Estimates, from a fitted model

For each compound: ML-estimated shear modulus μ [gigapascals]; ML-estimated enthalpy of formation [eV/atom]
Cu0.954Sn0.046: 49.4 -0.01
Cl0.032Al0.768Co6.32W0.88: 100 -0.10
scandium tantalum cobalt antimonide (ScTaCo2Sb2): 81 -0.65
RbZrSe4: 13.5 -1.20
niobium aluminum boride (Nb4AlB3): 161 -0.71
PrMgNi4 intermetallic: 48.3 -0.32
lithium manganese fluoride (LiMnF3): 33.9 -3.05
H3AlCN: 13.1 -0.42